Ba12Ge3Pb3O5 (space group #164), (11-21) face
functional: ML-DFT-r2SCAN
surface formation energy: 0.6 J/m^2

BaY2WTe6 (space group #176), (11-20) face
functional: ML-DFT-r2SCAN
surface formation energy: 0.3 J/m^2

W2Tl3Pd (space group #164), (11-20) face
functional: ML-DFT-r2SCAN
surface formation energy: 0.6 J/m^2

Ta3Ru2 (space group #166), (21-31) face
functional: ML-DFT-r2SCAN
surface formation energy: 2.7 J/m^2

MgCuAs (space group #194), (0001) face
functional: ML-r2SCAN+rVV10
surface formation energy: 0.9 J/m^2

FeMnRuGa (space group #216), (311) face
functional: ML-r2SCAN+rVV10
surface formation energy: 2.5 J/m^2

Fe2Sn3 (space group #64), (100) face
functional: ML-DFT-r2SCAN
surface formation energy: 0.9 J/m^2

Sc2IrGe3 (space group #191), (21-30) face
functional: ML-DFT-r2SCAN
surface formation energy: 1.2 J/m^2